# Predictions of a model fitted to DFT for known or invented materials

an ML model of the study of a defect (r2SCAN+rVV10, against HSE06's band edges) predicts that a Zn interstitial in Ag2CdSnSe2S2 (C2) (remark: further charges may be stable) has a defect's formation energy in mid-gap, under the growth that favours it of 1.80 eV.
an ML model of the study of a defect (r2SCAN+rVV10, against HSE06's band edges) predicts that a Ga-on-S substitution in SiPdSe2S (P2221) (remark: further charges may be stable) has a defect's formation energy in mid-gap, under the growth that favours it of 2.51 eV.
ML-r2SCAN+rVV10 with HSE06 band edges predicts that a Se vacancy in Bi2SbSe5 (C2/m) (defect formation energy minimized over growth conditions) (remark: further charges may be stable) has a formation energy with Fermi level in mid gap of 0.49 eV.
ML-r2SCAN with HSE06 band edges predicts that Ta on the Na site in sodium orthotantalate (C2/c) (defect formation energy minimized over growth conditions) (remark: further charges may be stable) has a formation energy with Fermi level in mid gap of -0.85 eV.